However they are worded, all statements below give machine-learned estimates of the named method's results, not calculations or measurements. Some random noise has been added.

[surrogate r2SCAN+rVV10] The work of separation after relaxation for the interface between Ba(110) and Ta2C(01-11) (anti-CdI2 structure) containing H at a dose of 2.9e14 cm^-2 (remark: this method has passed no lab check, and failed one on pairs that react) is 1.42 J/m2.
Here the relaxed separation work for the Cu(111)-on-anti-rutile-type Ti2N(111) interface carrying 4.7e14 O atoms per square centimetre (remark: not checked against measurements) is given by surrogate r2SCAN as 1.2 J/m².
Within the surrogate r2SCAN+rVV10 approximation, the film-substrate work of separation (including relaxation, with the impurity remaining on the surface where it is more stable) for TiN(001) bonded to fluorite-type CaF2(110) with Mn at an areal density of 6.0 nm^-2 in between (remark: this method failed a lab check: a work of adhesion's change between two substrates) takes the value about 1.0 J/m².
Using surrogate r2SCAN+rVV10, we find that the relaxed separation work (lower of the values for leaving the impurity on the film or on the substrate) for MoC(10-10) (tungsten carbide structure) coated with Au(111), with 8.9e14 N atoms per square centimetre at the boundary (remark: this method has passed no lab check, and failed one on pairs that react) is 0.59 J/m2.
In this work, the relaxed separation energy per unit area for Rh(001) in contact with LiNbO3(11-20) (lithium niobate structure) across an interface containing 11.0 atoms of Cr per square nanometre (remark: this method failed a lab check: a work of adhesion's change between two substrates) at the surrogate r2SCAN+rVV10 level is 2.65 J/m2.
For the work of separation for the NiAl(110)/LaScO3(100) (orthorhombic perovskite structure) interface after the addition of 10.9 atoms/nm² of P (remark: not checked against measurements), the surrogate r2SCAN value is 0.5 J/m2.
The short answer is that the surrogate r2SCAN+rVV10 relaxed separation work (lower of the values for leaving the impurity on the film or on the substrate) for W-ended WC(0001) (tungsten carbide structure) covered first with S at a coverage of 1/2 ML and then with Sn(100) (remark: this method has passed no lab check, and failed one on pairs that react) is 1.10 J/m².
Surrogate r2SCAN predicts the interfacial work of separation (both surfaces relaxed, impurity retained by the one that binds it more strongly) for Cd(0001) deposited over 3.7 atoms of Cl per square nanometre on rock salt-type HfC(001) (remark: not checked against measurements) to be 0.7 J/m2.
Using surrogate r2SCAN+rVV10, we find that the relaxed work of adhesion for the Mo(110)-on-β-gallia-type Ga2O3(100) interface carrying 1.0e15 atoms/cm² of Mg (remark: this method failed a lab check: a work of adhesion's change between two substrates) is 1.8 J/m².
What does surrogate r2SCAN give for the relaxed work of separation (cost per unit area of detaching the film, with the impurity on the more favourable face) of CoAl(110) on Mo-ended A15-type Mo3Si(001) with F at a dose of 9.1e14 cm^-2 where the two meet (remark: not checked against measurements)? 0.96 J/m2.
